Rough figures, taken from calculations and perturbed at random.

Estimated pairing energy (positive if bound) for neutral defects for Mn substituting for Ga paired with P substituting for N in GaN (approximate HSE): 0.9 eV.
The approximate HSE data give the pairing energy (positive if bound) for neutral defects for B substituting for C paired with a F interstitial in 4H-SiC as about 2.95 eV.
Using approximate HSE, we find that the pairing energy (positive if bound) for neutral defects for Al substituting for Si paired with Sc substituting for Si in 4H-SiC is 0.56 eV.
This section concerns Na substituting for Cd paired with Na substituting for Cd in CdTe (remark: a lower state of Na_Cd–Na_Cd(0) may be missing), whose pairing energy (positive if bound) for neutral defects in approximate HSE is about 1.10 eV.
The pairing energy (positive if bound) for neutral defects obtained with approximate HSE for a germanium–oxygen divacancy in rutile GeO2 (remark: v_Ge–v_O can rearrange into a lower defect; v_Ge(0) can rearrange into a lower defect; the host may rearrange around v_Ge(0); v_Ge can rearrange into a lower defect) is 5.60 eV.
The short answer is that the approximate HSE pairing energy (positive if bound) for neutral defects for Si substituting for Sc paired with Si substituting for Sc in cubic Sc2O3 is about 1.2 eV.
